crystal  space group  method  result
Gd2WO6  P2/c  ML-DFT (r2SCAN)  hole mass 6.1 m_e
Ba$_{4}$Ca$_{2}$Ti$_{4}$VPO$_{19}$  Amm2  ML-DFT (r2SCAN)  hole mass 2.57 m_e
K$_{18}$BiP$_{5}$  P42$_{1}$2  ML-r2SCAN+rVV10, without spin-orbit coupling, averaged at 300 K, over all directions  mean hole mass 6.7 mₑ
La$_{2}$Si$_{2}$S$_{5}$Se$_{2}$  I4/mmm  ML-DFT (r2SCAN)  hole mass 1.42 m_e
NbHSe$_{2}$  R3m  ML-r2SCAN+rVV10  hole mass 0.92 m_e
C$_{6}$H$_{6}$O$_{2}$S  P2$_{1}$/c  ML-r2SCAN+rVV10  hole mass 5.4 m_e
Na$_{2}$(BH$_{4}$)Cl  I4$_{1}$/a  ML-r2SCAN+rVV10  hole mass 6.0 m_e
potassium hexafluoroiodate (KIF$_{6}$)  R$\bar{3}$  ML-DFT (r2SCAN)  hole mass 9.7 m_e
Na$_{5}$WO$_{4}$N  Cmc2$_{1}$  ML-DFT (r2SCAN)  hole mass 19.3 m_e
CsCuFeF$_{6}$  P$\bar{1}$  ML-r2SCAN+U  hole mass 15.6 m_e
K5RbIn4AtBr9  Cc  ML-r2SCAN+rVV10  hole mass 2.41 m_e
K$_{3}$MgBiCN$_{2}$  P3m1  ML-r2SCAN+rVV10  hole mass 1.06 m_e
Nb$_{3}$O$_{7}$F  Cm  ML-DFT (r2SCAN)  hole mass 3.3 m_e
LaPdO2  P-1  ML-DFT (r2SCAN)  hole mass 2.12 m_e
barium manganese tantalate (Ba$_{3}$MnTa$_{2}$O$_{9}$)  P$\bar{3}$m1  ML-DFT (r2SCAN)  hole mass 3.4 m_e
Sr$_{2}$Ag$_{2}$AsP  P$\bar{6}$m2  ML-DFT (r2SCAN)  hole mass 0.171 m_e